Surrogate-model predictions

diamond cubic Si, complex of an extra, interstitial cobalt atom and a nickel interstitial; ML-HSE06; energy released by the reaction Co_i(0) + Ni_i(0) → Co_i–Ni_i(0) 0.18 eV
alpha-Al2O3, Al on O's site next to Te on O's site; estimated HSE06; binding energy (Fermi level at mid-gap) 1.93 eV
litharge-type SnO, 1NN complex of the Si_O substitutional defect with the Ga_Sn substitutional defect; surrogate HSE06; binding energy (positive if they attract) (Fermi level at the valence band's top) 1.72 eV
diamond, S_C substitution paired with an O_i interstitial; ML-estimated HSE06; binding energy (positive if they attract) (between neutral defects) 4.39 eV
beta-Ga2O3, Sn on Ga's site next to interstitial Li; ML-predicted HSE06; equilibrium binding energy at the host's own trapped hole's level -0.39 eV
wurtzite ZnO, complex of a Ba atom occupying a Zn site and a Sn_Zn substitution; ML-HSE06; Fermi-level-dependent binding energy at the conduction band's bottom -0.04 eV
zinc-blende GaP [F-43m], 1NN complex of a single Na atom replacing Ga with one Y atom in place of a host Ga atom; ML-HSE06; binding energy (positive if they attract) (Na_Ga(-1) + Y_Ga(0) → Na_Ga–Y_Ga(-1)) 0.07 eV
zinc-blende InP [F-43m], substitutional tungsten on the indium sublattice beside a boron atom occupying an indium site; ML-HSE06; complex binding energy with E_F at the valence band's top 0.04 eV
cuprite Cu2O, single Ga atom replacing Cu next to Al at a site normally held by Cu; ML-HSE06; binding energy for all-neutral constituents 0.06 eV
hexagonal La2O3, C on the La sublattice next to the Hf_La substitutional defect; estimated HSE06; binding energy of the +3 complex 0.47 eV
InGaZnO4 [P2/m], substitutional Y on the In site with Y at a site normally held by In as its nearest neighbour, an ordered alloy; ML-predicted HSE06; fixed-charge binding energy for Y_In(0) + Y_In(0) → Y_In–Y_In(0) 0.05 eV
zinc-blende GaAs, substitutional La on the Ga sublattice next to Sn in place of one Ga atom; ML-HSE06; binding energy with pair and constituents neutral -0.01 eV
zinc-blende ZnS, Br-on-S substitution and interstitial Cl side by side; ML-predicted HSE06; energy lowering upon pairing, Br_S(+1) + Cl_i(+1) → Br_S–Cl_i(+2) -0.25 eV
alpha-quartz SiO2 [P3221], Ga on Si's site next to I on O's site; ML-HSE06; binding energy (attraction positive) for Ga_Si(0) + I_O(+2) → Ga_Si–I_O(+2) 3.04 eV
molybdenite (MoS2) [P63/mmc], complex of Se at a site normally held by S and the K-on-Mo substitution at nearest-neighbour separation; surrogate HSE06; binding energy for all-neutral constituents 0.2 eV
cubic Y2O3 [Ia-3], Si_O-Li_i complex; ML-estimated HSE06; energy gain upon Si_O(-1) + Li_i(+1) → Si_O–Li_i(0) 0.69 eV
monoclinic HfO2, interstitial Li atom adjacent to an extra Cu atom between lattice sites; ML-predicted HSE06; binding energy of the 0 complex 0.67 eV
wurtzite AlN [P63mc], complex of a manganese atom occupying an aluminum site and interstitial nitrogen; ML-HSE06; complex binding energy with E_F at the conduction band's bottom -0.81 eV
wurtzite GaN, single La atom replacing Ga paired with Sr substituting for Ga at nearest-neighbour distance; surrogate HSE06; reaction energy gain for La_Ga(0) + Sr_Ga(-1) → La_Ga–Sr_Ga(-1) 0.06 eV
cubic BAs [F-43m], complex of Zn at a site normally held by B and a single H interstitial at nearest-neighbour separation; ML-predicted HSE06; binding energy with pair and constituents neutral 1.8 eV
bixbyite In2O3, Na_In-H_i complex; ML-predicted HSE06; association energy for Na_In(-1) + H_i(+1) → Na_In–H_i(0) 1.09 eV
zircon (ZrSiO4), missing O atom beside a Mg_Si substitution; ML-estimated HSE06; binding energy for all-neutral constituents 6.59 eV
4H-SiC [P63mc], F at an interstitial site and Ni on the Si sublattice on neighbouring sites; surrogate HSE06; binding energy in the neutral charge state 2.45 eV
HfZrO4 [Pc], nearest-neighbour configuration of one Se atom in place of a host O atom and Al substituting for Zr, an ordered alloy; ML-estimated HSE06; binding energy of the complex formed via Al_Zr(-1) + Se_O(+2) → Al_Zr–Se_O(+1) 1.81 eV